Machine-learning estimates, not calculations

Calculations on the As_Al-Ca_Al complex in wurtzite AlN (P63mc) with ML-estimated HSE06 (remark: shallow levels aren't counted) yield a transition level above valence band (+2/+1) of 0.21 eV.

Calculations on H at an interstitial site next to one N atom in an interstitial position in bixbyite In2O3 with ML-estimated HSE06 (remark: shallow levels aren't counted) yield a +3/+2 level relative to the VBM of 0.81 eV.

With ML-HSE06, we obtain for a vacant Ga site immediately neighbouring the Hf-on-Ga substitution in wurtzite GaN (remark: shallow levels aren't counted) an energy of the +1/0 transition above the valence band top of 0.79 eV.

With ML-predicted HSE06, we obtain for a single Li interstitial adjacent to Ge substituting for Si in alpha-quartz SiO2 (remark: shallow levels aren't counted) a thermodynamic +1/-1 level above the valence band of 5.45 eV.

Calculations on a nearest-neighbor pair of a Zr_Al substitution and Li on the Al site in α-Al2O3 with estimated HSE06 (remark: shallow levels aren't counted) yield a transition level above valence band (0/-1) of 1.09 eV.

Calculations on the Al_Si-N_i complex in 4H-SiC (P63mc) with ML-estimated HSE06 (remark: shallow levels aren't counted) yield a thermodynamic charge transition level (+1/0) from the valence band of 0.53 eV.

With ML-estimated HSE06, we obtain for tungsten at a zirconium site beside arsenic at an oxygen site in m-ZrO2 (remark: shallow levels aren't counted) a thermodynamic +3/+1 level above the valence band of 1.87 eV.

With ML-estimated HSE06, we obtain for Si occupying one O site in the first coordination shell of one W atom in place of a host Hf atom in baddeleyite-type HfO2 (remark: shallow levels aren't counted) a +6/+4 level relative to the VBM of 2.07 eV.

With surrogate HSE06, we obtain for copper on the zirconium site paired with a Sb_Hf substitution in HfZrO4 (Pc) (an ordered alloy) (remark: shallow levels aren't counted) an energy of the +1/0 transition above the valence band top of 0.78 eV.

Calculations on the La_Ge-Sr_Ge pair in rutile GeO2 with estimated HSE06 (remark: shallow levels aren't counted) yield a transition level above valence band (+1/0) of 0.56 eV.

With ML-estimated HSE06, we obtain for As on Zn's site next to interstitial N in crystalline InGaZnO4, with Ga and Zn ordered in rows (remark: shallow levels aren't counted) a transition level above valence band (+2/+1) of 2.1 eV.

Calculations on Nb replacing a Ti atom beside a Cl_O substitution in rutile TiO2 (P42/mnm) with ML-HSE06 (remark: shallow levels aren't counted) yield a transition level above valence band (+4/+2) of 0.41 eV.